Task: estimate the ML-r2SCAN meta-GGA result for Bi₂Ag₅Sc [#71].
Answer: reflectivity at 633 nm 59.9 %

Q: What does ML-r2SCAN meta-GGA give for Ti₅TaC₄ [#12]?
A: The reflectivity at 633 nm is 50.0 %.

Task: estimate the ML-r2SCAN meta-GGA result for ZnIr₂Pt [#123].
Answer: reflectivity at 633 nm 69.4 %

Task: estimate the ML-r2SCAN meta-GGA result for Sn₂In₃CoCa₃ [#189].
Answer: reflectivity at 633 nm 57.4 %